Estimates, from a fitted model

compound | ML-estimated energy gap [electronvolts]
Nd0.04Ho0.96V6S8: 0.06
Rb2AgPO4: 3.61
Sb0.26Dy0.74VO4: 3.08
MgSc2S1.8Se2.2: 2.53
Cs2ZnSi3PbSe9: 2.31
CsWV0.25Te0.75O6: 3.02
La4Si2.94Ge0.06S6O6: 4.15
Ga0.99Si0.01Se: 2.13
RbVS3: 1.29
MnGa2Te2S2: 2.20
Y6Tl2Al2Fe2S15: 1.56
BaCaSO: 3.91
Cu1.44Ag0.56ZnSnSe4: 0.98
NaNiSbO4: 2.82
Sr3Fe2S5Br2: 1.28
Ba2In1.2Bi0.8O5: 2.83
Cs2SnBr4.9Cl1.1: 3.26
Mo0.06W0.94O2: 1.01
EuYCuS3: 1.93
La3FeSe6: 0.78
Nd1.98Sn0.02O3: 4.86
SmHo4InO9 (P41212): 4.61
Rb2SnI0.34Br5.66: 2.45
triclinic Sm3BiS3O3 (P-1, #2): 1.82